Machine-learning estimates

According to ML-r2SCAN meta-GGA, a v_La× center in LaSc₇O₁₂ (C2/c) (La-rich) has a change of net moment of 1.04 μB. At the ML-r2SCAN meta-GGA level, LuMn₅ZnSi₂Ru₆Pt (P3m1) shows a largest spin moment within a sphere of 3.53 μB. At the ML-r²SCAN+rVV10 level, Mn₁₀H₈CdCl₂As₂ (C2/c) shows a distance to the next valence band of 0.023 eV. At the ML-r2SCAN meta-GGA level, sulfur trioxide (P6₃) (absolute temperature 300 K) shows a median lifetime (heat carriers) of 2.47 ps. At the ML-r²SCAN+rVV10 level, ThZr₃Ir₃Ru (P4̄2m) shows a magnetic moment of 0.000 μB/atom. At the ML-r²SCAN+rVV10 shifted to the HSE06 gap level, In₂SnS₄ (Ama2) shows a Abbe number of 7.9. At the ML-r2SCAN meta-GGA level, Ta₁₆Fe₆Ir₅Ru₃W₁₂ (Cmmm) shows a formation energy with spin-orbit coupling of -0.25 eV/atom. According to ML-r2SCAN meta-GGA, Zn₃Sn (Cmcm) has a states at Fermi level of 0.284 per eV per atom. According to ML-r²SCAN+rVV10, Sr₁₅Sn₂Ge₃Cl₁₀ (P6₃22) has an elastic constant (C33) of 58 GPa. At the ML-r2SCAN meta-GGA level, Ru₂PtS₄ (Fd3̄m) shows a vibrational free energy (1000 K) of -293 meV/atom. At the ML-r²SCAN+U and HSE06 level, KBeZnClO4 (P21) shows an ionic permittivity of 3.63. At the ML-r2SCAN meta-GGA level, LaC₂AcN (Cmcm) shows a hydrostatic bulk modulus of 89 GPa. According to ML-r2SCAN meta-GGA, Ba2Ta8Nb7O32 (R3) has a magnetic moment of 0.004 μB/atom. According to ML-r²SCAN+U, CoNpO₃ (Pnma) has a largest spin moment within a sphere of 2.74 μB. At the ML-r²SCAN+rVV10 shifted to the HSE06 gap level, lithium tetrachloroaluminate (Pnma) shows a refractive index at long wavelengths of 1.65. At the ML-r2SCAN meta-GGA level, LaAu₁₁Ga (C2/m) shows a reflectance (dip in reflectance) of 47.5 %. At the ML-r²SCAN+rVV10 level, a film of In (110) on Th (111) shows a contact potential of 0.43 eV. At the ML-r²SCAN+rVV10 level, AlSi2Ge2 (I-4) shows a cohesive energy of 4.23 eV/atom. According to ML-r²SCAN+rVV10, KRbSbAsS4 (Cc) has a magnetic moment of 0.000 μB/atom. At the ML-r²SCAN+U level, a CrSb(AsO₄)₂(001) slab (P2₁/m) shows a filled surface states above valence top of 0.60 eV. According to ML-r2SCAN meta-GGA, Sn3O3N2 (Cm) has a minimum lattice thermal conductivity of 1.26 W/(m K). At the ML-r2SCAN meta-GGA level, SeSc₃Al₈ (P3m1) shows a wavelength (dip in reflectance) of 512 nm. At the ML-r2SCAN meta-GGA level, Gd₂V₂O₇ (R3m) shows a largest atomic moment of 6.9 μB. According to ML-r2SCAN meta-GGA, Cu₆AlO₈Br (R3̄m) has a spin polarisation at Fermi level of 98 %.